Surrogate-model predictions

ML-estimated HSE predicts that Sb replacing B adjacent to the Ni interstitial ($\mathrm{Sb_{B}}$–$\mathrm{Ni_{i}}$) in cubic boron nitride has a binding energy (positive if they attract) (Sb_B(0) + Ni_i(0) → Sb_B–Ni_i(0)) of 1.77 eV. estimated r²SCAN predicts that migration of the As interstitial in 3C-carborundum (F$\bar{4}$3m) (neutral) has a migration barrier of 1.74 eV. estimated HSE predicts that Pd on Si's site next to Pd on Si's site in diamond cubic Si (Fd-3m) (remark: shallow levels aren't counted) has a transition level above valence band (0/-1) of 0.88 eV. ML-predicted HSE predicts that Ag replacing Zn adjacent to a vacancy on the O sublattice ($\mathrm{Ag_{Zn}}$–$\mathrm{V_{O}}$) in zinc monoxide (ZnO) (remark: shallow levels aren't counted) has a transition level above valence band (+1/-1) of 2.01 eV. estimated HSE gives Fe replacing Al adjacent to the Li interstitial ($\mathrm{Fe_{Al}}$–$\mathrm{Li_{i}}$) in aluminium nitride (AlN) (remark: shallow levels aren't counted) a transition level above valence band (+1/0) of 2.45 eV. estimated HSE gives the F interstitial adjacent to the Li interstitial ($\mathrm{F_{i}}$–$\mathrm{Li_{i}}$) in germanium (Ge) a binding energy (positive if they attract) (between neutral defects) of 1.3 eV. ML-HSE gives B replacing Ga adjacent to Li replacing Ga ($\mathrm{B_{Ga}}$–$\mathrm{Li_{Ga}}$) in monoclinic gallia a binding energy (positive if they attract) (Fermi level at the conduction band's bottom) of 0.26 eV. ML-HSE predicts that Sc replacing Si adjacent to Te replacing O ($\mathrm{Sc_{Si}}$–$\mathrm{Te_{O}}$) in quartz (silicon(IV) oxide) (P3$_2$21) has a binding energy (positive if they attract) (Sc_Si(0) + Te_O(+2) → Sc_Si–Te_O(+2)) of 4.1 eV.